Estimates for ideal, clean interfaces

Q: What does ML-predicted r²SCAN+rVV10 give for Ta₂Ni (110) grown on FeP₂ (001) (remark: this method failed a lab check: work of separation)?
A: The separation work is 5 J m-2.

Q: What does ML-predicted r²SCAN+rVV10 give for BaPd (111) grown on cubic TaN (100)?
A: The separation work is 1.26 J m-2.